Estimates for ideal, clean interfaces

compound  method  interface separation energy [J/m2]
orthorhombic LaRh(001) covered by hexagonal Hf5Ge3(10-10)  ML-estimated r2SCAN+rVV10  2.94